Surrogate-model predictions

ML-estimated HSE06 run on baddeleyite-type HfO2, (N(i)–N(i)) defect complex (remark: shallow levels aren't counted) finished: (2+/0) charge transition level above the VBM = 2.35 eV
estimated HSE06 run on monoclinic Ga2O3, (Cl(O)–P(Ga)) defect complex finished: binding energy of the complex (Fermi level at the conduction band minimum, positive if bound) = 0.38 eV
surrogate HSE06 run on 4H-CSi, (P(C)–Ru(Si)) defect complex finished: binding energy of the complex (neutral defects, positive if bound) = 2.06 eV
ML-predicted HSE06 run on corundum (Al2O3), (Si(Al)–Te(O)) defect complex finished: binding energy of the complex (Si(Al)[+] + Te(O)[2+] ⇌ (Si(Al)-Te(O))[3+], positive if bound) = -0.42 eV
estimated HSE06 run on c-Si, (As(Si)–Ge(Si)) defect complex finished: binding energy of the complex (neutral defects, positive if bound) = -0.01 eV